Properties predicted by machine learning for materials that may not exist:

[ML-r²SCAN] Ag3SeF [R3] (remark: without LO-TO splitting): highest phonon wavenumber at q = 0 (without LO–TO splitting) = 246 cm⁻¹
[ML-GGA-PBEsol] Sr2CaGa2 [P4/mbm, no. 127]: E_form = -0.3 eV per atom
[ML-r²SCAN] La16Lu7ScAl8O48 [Pnma, no. 62]: G = 87 GPa
[ML-r²SCAN+rVV10] H16C8BrN12Cl3 [P21, no. 4]: m_e* = 9 m₀
[ML-r²SCAN+rVV10] amorphous 54SiO2·26.3B2O3·19.7P2O5 (remark: a learned potential made the glass): formation energy E_f = -2.6 eV per atom
[ML-HSE] FrTi2(PO4)3 [R-3c, no. 167]: ε_inf = 3.4
[ML-r²SCAN] Mo3Cd on amorphous Al2O3 (remark: a learned potential made the glass): work of adhesion W_ad for rigid separation = 1.0 J/m^2
[ML-r²SCAN] a-SiO2/(Be,Bi)O_x/a-HfO2 (Be:Bi = 50:50 in the interlayer) (remark: a learned potential made the glass; this method failed a lab check; the HfO2 is largely crystalline): V_th shift = -0.41 V
[ML-r²SCAN+rVV10] CsCl-type NdCd(110)/cubic BaSnO3(110) interface (remark: this method failed a lab check): work per unit area to separate the interface into two free surfaces = 2.9 J/m^2
[ML-r²SCAN] S dissolved in Ir at 400 K: grain-boundary segregation free energy ΔG_seg = -1.9 eV
[ML-r²SCAN] C2H8NNaO6P2 [P-1, no. 2]: estimated VBM–CBM gap = 6.1 eV
[ML-r²SCAN+rVV10] RaMnS2 [P4/nmm, no. 129]: m_e* = 0.6 m₀
[an ML model of a learned potential] a-Ga0.55Ti0.45O1.13N0.397: mass density (ρ) = 4.5 g/cc
[an ML model of a learned potential] amorphous Ge23Si29S40Se8: mass density (ρ) = 2.6 g/cc
[ML-r²SCAN+rVV10 with HSE06 band edges] Pt(001)/YAlO3(100): electron Schottky barrier = 4.0 eV
[ML-r²SCAN] Tb3WO6(BO3) [P63, no. 173]: clamped-ion permittivity ε_∞ computed with the r2SCAN functional = 4.1